Throughout this document, values are a machine-learned model's estimates of what the named functional would produce, not calculations or measurements. Some random noise has been added.

Checked the estimated HSE06 pair stabilization energy (energy saved by combining two neutral defects into a neutral complex) for a single C interstitial next to a single Sb atom replacing Si in SiGe, ordered as zinc blende (the real alloy is random) and got 0.9 eV.
[estimated HSE06] The neutral complex binding energy for a single Ca atom replacing Si directly beside a vacancy on the Ge sublattice in SiGe is 2.7 eV.
The estimated HSE06 data give the incremental interstitial binding energy for a monovacancy with one Ga substituted in its first shell in Si with one B atom in an interstitial position attached (remark: all defects neutral) as 6.72 eV.
The table lists the estimated HSE06 neutral-state binding energy for one Sc atom in place of a host Si atom next to the Ru_Ge substitutional defect in SiGe as about 1.53 eV.
We report the estimated HSE06 defect-defect binding energy for the first-neighbour pair formed by interstitial S and Ca occupying one Ge site in Ge (Fd-3m) (remark: all defects neutral) as 2.23 eV.
Property: binding energy (drop in energy from two distant neutral defects to one neutral pair); system: a defect pair in Si with Ca on the Si sublattice next to the N_i defect; estimated HSE06 value: about 2.2 eV.
In the case of the dopant-decorated vacancy InV in Ge after capturing one Fe atom in an interstitial position (remark: all defects neutral), the stepwise interstitial binding energy from estimated HSE06 is about 2.64 eV.
Entry for B on the Si sublattice immediately neighbouring the Ba_Ge substitutional defect in SiGe (F-43m): estimated HSE06 neutral-pair binding energy (positive when the pair is more stable than its separate neutral parts) = about 0.78 eV.
In this work, the binding energy (energy released when two neutral defects form a neutral pair) for Br occupying one Ge site adjacent to Cu at an interstitial site in Ge at the estimated HSE06 level is about 1.4 eV.
Q: What is the estimated HSE06 capture energy (drop in energy on adding one neutral interstitial to the neutral cluster) for an interstitial Pd atom attached to a vacancy with one Zn on neighbouring lattice sites in Si? A: 3.00 eV.
The predicted vacancy-dopant cluster binding energy (amount by which the neutral cluster lies below all its isolated neutral parts) for a vacancy with one P and one Al on neighbouring lattice sites in Si (Fd-3m), using estimated HSE06, is 3.3 eV.
The defect-pair binding energy that estimated HSE06 assigns to one Cl atom in place of a host Si atom and substitutional Au on the Si site on neighbouring sites in Si (remark: all defects neutral) is 2.29 eV.
The predicted binding energy for Sc substituting for Si paired with one C atom in place of a host Si atom at nearest-neighbour distance in SiGe, ordered as zinc blende (the real alloy is random) (remark: all defects neutral), using estimated HSE06, is 0.3 eV.
The entry for the B interstitial attached to the vacancy-centred Be4V cluster in silicon (remark: all defects neutral) records the estimated HSE06 incremental interstitial binding energy as 4.2 eV.
